Surrogate-model predictions

crystal & functional & remark & result \\
\hline
film of P6/mmm NbB2 (10-11) on Fd-3m YIr2 (111) & ML-r2SCAN+rVV10 & - & work of separation (WoS) 3.3 J/m2 \\
film of P6_3/mmc Hf3Al3C5 (0001) on Fm-3m Rb2O (111) & ML-r2SCAN+rVV10 & this method failed a lab check: work of separation & work of separation (WoS) 0.5 J/m2 \\
Al (111)/orthorhombic perovskite-structured LaInO3 (010) stack & ML-r2SCAN+rVV10 & this method failed a lab check: a work of adhesion's change between two substrates & interfacial cleavage energy 2.7 J/m2 \\
P6/mmm BaAg5(0001) on C2/c CaGa4O7(110) & ML-r2SCAN+rVV10 & this method failed a lab check: work of separation & work of separation (WoS) 1.7 J/m2 \\